# Predictions of a model fitted to DFT for materials that may not exist (not first-principles results)

Crystal  Method  Remark  Valence band offset of the film with respect to the substrate [eV]
CsPbCl3(100)/Ca4As2O(001)  ML-r²SCAN+rVV10 with HSE06 band edges  -  -0.71
ScAuSn(110)/SiB3(010)  ML-r²SCAN+rVV10 with HSE06 band edges  -  1.49
TlErS2(0001)/rhombohedral LaAlO3(01-12), coincidence cell 3  ML-r²SCAN+rVV10 with HSE06 band edges  4f levels left out  2.08
F-43m GaP(110) on Pna21 ZnGeN2(010)  ML-r²SCAN+rVV10 with HSE06 band edges  -  1.26
CaCrO4(101)/BAs(111)B  ML-r²SCAN+rVV10 with HSE06 band edges  -  -3.51
Li2Te(110)/Sb2S3(100)  ML-r²SCAN+rVV10 with HSE06 band edges  -  0.55
Pnma GdAlO3(110) on I4/mmm Ba2ZrS4(001)  ML-r²SCAN+rVV10 with HSE06 band edges  4f levels left out  -1.90
SrCaSi(101)/InGaSb2(100) [zincblende (110)]  ML-r²SCAN+rVV10 with HSE06 band edges  -  -0.26
Cmc21 ZrGeTe4(010) on Pm-3m Ca3BiN(110)  ML-r²SCAN+rVV10 with HSE06 band edges  -  -0.62
ZnSe(100)/AlAs(110)  ML-r²SCAN+rVV10 with HSE06 band edges  -  -0.39
BaMoO4(112)/AgInS2(101)  ML-r²SCAN+rVV10 with HSE06 band edges  -  -2.80
I-42d MgGeAs2(110) on P63/mmc MoSe2(0001)  ML-r²SCAN+rVV10 with HSE06 band edges  -  0.09
F-43m GaAs(110) on F-43m CdSe(110)  ML-r²SCAN+rVV10 with HSE06 band edges  -  1.02
ZnO(11-20)/ε-GaSe(0001)  ML-r²SCAN+rVV10 with HSE06 band edges  -  -1.11
KLaS2(10-14)/MgSiN2(010)  ML-r²SCAN+rVV10 with HSE06 band edges  -  0.21
PbSe(111)/InGa3N4(010) [wurtzite (11-20)]  ML-r²SCAN+rVV10 with HSE06 band edges  -  1.39
ZnSnAs2(110)/HfO2(001) (Pbca), coincidence cell 3  ML-r²SCAN+rVV10 with HSE06 band edges  -  3.81
KBr(110)/InP(111)A, coincidence cell 2  ML-r²SCAN+rVV10 with HSE06 band edges  -  -2.56
Cs2SnCl6(111)/InP(111)B  ML-r²SCAN+rVV10 with HSE06 band edges  -  -3.24
LiI(100)/Ba3MgNb2O9(01-11)  ML-r²SCAN+rVV10 with HSE06 band edges  -  2.09
Fm-3m MgS(100) on Pmc21 ScAlN2(010) [wurtzite (10-10)], fit 2  ML-r²SCAN+rVV10 with HSE06 band edges  -  -0.29
SrSe(100)/cubic C(100), coincidence cell 3  ML-r²SCAN+rVV10 with HSE06 band edges  -  -0.10
AlInP2(100) [zincblende (110)]/BaSiN2(010)  ML-r²SCAN+rVV10 with HSE06 band edges  -  -1.22
NaCl(100)/MgWO4(110)  ML-r²SCAN+rVV10 with HSE06 band edges  -  0.48
Fm-3m LiI(110) on P63/mmc MoSe2(0001)  ML-r²SCAN+rVV10 with HSE06 band edges  -  -0.90
La2O2Te(102)/SnO2(100)  ML-r²SCAN+rVV10 with HSE06 band edges  -  3.39
CaO2(001)/BaSiF6(10-10)  ML-r²SCAN+rVV10 with HSE06 band edges  -  4.09
Cu2ZnSnS4(001)/Ba3MgNb2O9(01-11)  ML-r²SCAN+rVV10 with HSE06 band edges  -  2.06
Ca3SiO(100)/TiO2(101) (I4_1/amd)  ML-r²SCAN+rVV10 with HSE06 band edges  -  3.66
CsPbCl3(100)/ZnSe(100)  ML-r²SCAN+rVV10 with HSE06 band edges  -  0.17
SrSi6N8(010)/RbDyO2(10-14)  ML-r²SCAN+rVV10 with HSE06 band edges  4f levels left out  1.17
Li2O(111)/BaMg2P2(0001), coincidence cell 2  ML-r²SCAN+rVV10 with HSE06 band edges  -  -2.42